intermetallic CeSn₂Mn₂ [I4/mmm]
functional: ML-r2SCAN
estimated band gap: 0.0 eV

Mg3Mn8Fe21S32 [C2]
functional: ML-r2SCAN+rVV10
estimated band gap: 0.2 eV

Zr3Zn2Ga5Cu10Ru [Cmcm]
functional: ML-r2SCAN
estimated band gap: 0.0 eV

Zn5SCl4 [I41/a]
functional: ML-rev-vdW-DF2
estimated band gap: 2.0 eV